Estimates, from a fitted model

For each compound: ML-estimated formation enthalpy [eV/atom]; ML-estimated thermal conductivity κ [W/m·K]; ML-estimated volume per atom [Å³ per atom]; ML-estimated bulk modulus [GPa]
Ge5 Mn4 O20 S3: -1.80 2.36 13.3 57
K2Cr2MoO7: -2.26 2.65 15.0 62
Si3Ni4: -0.49 19.0 11.7 184
O6 P1 Ta3: -2.72 2.88 12.9 177
NaGaH<sub>2</sub>CO<sub>5</sub>: -1.71 1.75 10.1 48.6
Ca1 Cd1 O6 Si2: -2.93 4.31 11.9 108
Al3 Co1 Gd1: -0.53 15.1 17.4 91
CoTe (cobalt(II) telluride): -0.20 15.1 17.9 81
O20 Y12 Zr1: -3.93 5.1 14.5 151
NaBrO₂ (Imm2): -0.76 1.68 16.3 24.7
Ba1 Ge2 O6 Zn1 (R-3c): -2.27 2.22 14.1 80
Er2Sn2S7: -1.34 0.95 22 68
Ge2 K3 O7 Tb1: -2.45 1.84 16.6 63
Cl1 Sb1 Se1: -0.56 1.10 27 25.5
Bi4 Cl2 O5 (Pnma): -1.32 1.08 18.5 45.3
C1 Hg1 In4 O5: -1.31 3.59 16.2 97
LuBr<sub>3</sub> (lutetium bromide): -2.12 1.48 33 17.7
Cl3 Hg1 Rb1: -1.41 0.84 30 26.1
Fe6 Sn6 Zr1: -0.14 4.14 16.8 118
Ni0.02Co0.98Te1.77: -0.25 10.3 21 78
F1 K1 O4 (Pnma): -0.97 1.32 15.5 14.8
YFe: -0.05 10.7 21 72
CuTlO: -0.59 1.78 18.5 31.7
I1 La1 S1: -2.22 1.03 32 37.2